Rough figures, taken from calculations and perturbed at random.

For reference, the approximate DFT-HSE06 pair binding energy (neutral defects, energy cost of separating the pair) for a substitutional arsenic impurity at the silicon site complexed with a silicon vacancy defect in 4H-carborundum (No. 186) (remark: As_Si–v_Si(0) can rearrange into a lower defect; As_Si–v_Si can rearrange into a lower defect; v_Si can rearrange into a lower defect) is 2.44 eV.
Approximate PBE0 (+1/0) charge transition level above the VBM for a substitutional fluorine impurity at the oxygen site complexed with a fluorine interstitial in c-diindium trioxide: about 0.87 eV.
Our approximate r²SCAN+rVV10 with HSE06 band edges estimate of the conduction band offset of Sb₂Te₂Se with respect to SnS₂ for the Sb₂Te₂Se/SnS₂ vdW heterojunction is about 0.2 eV.
The upper bound for the barrier height of long-range 3-D migration obtained with approximate DFT-r2SCAN for diffusion of interstitial chromium in hexagonal lanthanum sesquioxide (q = +3, unpaired electrons: 3) (remark: The lowest form's or the saddle's largest moves, in the smaller cell and then in HSE06, add up to over 0.8 Å, so HSE06's value is less sure) is 2.07 eV.
Approximate DFT-HSE06 (+1/0) charge transition level below the CBM for a substitutional silicon impurity at the hafnium site complexed with a substitutional tungsten impurity at the hafnium site in monoclinic hafnium(IV) oxide (No. 14): 2.35 eV.
Question: For F-43m InSb(110) on Cc Cu2SiSe3(010), what is the conduction band offset of InSb with respect to Cu₂SiSe₃ in approximate r²SCAN+rVV10 with HSE06 band edges? Answer: -0.68 eV.
Density functional theory with approximate PBE0 puts the (+1/0) charge transition level above the VBM for a substitutional zinc impurity at the aluminum site complexed with an oxygen vacancy defect in alpha-aluminum(III) oxide at 4.21 eV.
The approximate DFT-r2SCAN partitioning energy (bulk Si₀.₅Ge₀.₅ minus bulk Ge) for an interstitial Na atom at the Si₀.₅Ge₀.₅-on-Ge(001) interface (1.55·10¹⁴ at./cm²) (remark: the alloy is an ordered stand-in) is about -0.06 eV.
Approximate PBE0 puts the pair binding energy ((La_Hf–Sc_Hf)⁻² formed from La_Hf⁻¹ + Sc_Hf⁻¹, energy cost of separating the pair) for a substitutional lanthanum impurity at the hafnium site complexed with a substitutional scandium impurity at the hafnium site in hafnium zirconate (No. 7, atomically ordered alloy) at about 0.07 eV.
Estimated valence band offset of SnS with respect to WSeS for the WSeS/SnS vdW heterojunction (remark: this method failed a lab check: barrier for holes) (approximate r²SCAN+rVV10 with HSE06 band edges): about 1.2 eV.
Result for F as an interstitial at the interface of Si0.5Ge0.5 on Si(110) (1.19×10¹⁴ per cm²) (remark: the alloy is an ordered stand-in), approximate DFT-HSE06 level, segregation energy from bulk Si: about -0.11 eV.
Checked the approximate DFT-HSE06 pair binding energy (neutral defects, energy cost of separating the pair) for a substitutional carbon impurity at the nitrogen site complexed with a substitutional phosphorus impurity at the silicon site in β-trisilicon tetranitride and got 4.2 eV.
Result for a substitutional molybdenum impurity at the indium site complexed with an indium vacancy defect in cubic diindium trioxide, approximate DFT-HSE06 level, pair binding energy (neutral defects, energy cost of separating the pair): 4.03 eV.
The short answer is that the approximate HSE06 + SOC conduction band offset of In₀.₀₆₂₅Al₀.₉₃₇₅Sb with respect to GaSb for the GaSb–In₀.₀₆₂₅Al₀.₉₃₇₅Sb heterointerface on a (110) GaSb substrate is 0.43 eV.
When YInO₃(10-10) on a Lu₂SiO₅(10-1) substrate is treated with approximate r²SCAN+rVV10, the work of separation is 2.42 J m⁻².
Evaluating the pair binding energy (neutral defects, energy cost of separating the pair) for Sc on Hf's site next to Zr on Hf's site in monoclinic HfO2 (P21/c) with approximate DFT-HSE06 gives -0.13 eV.
